ML estimates (not simulated directly):

With ML-DFT-r2SCAN, we obtain for Ba1 C1 Cu1 in Pca2_1 a shear modulus G of 18.0 GPa.
Calculations on Cu1 F5 Mg3 Sb1 in Amm2 with ML-r2SCAN+rVV10 yield a shear modulus G of 34.0 GPa.
Calculations on ErIr2Si2C in I4/mmm with ML-DFT-r2SCAN yield a shear modulus G of 79 GPa.
Calculations on La1 N12 Sc3 Ti8 in P-3m1 with ML-DFT-r2SCAN yield a shear modulus G of 170 GPa.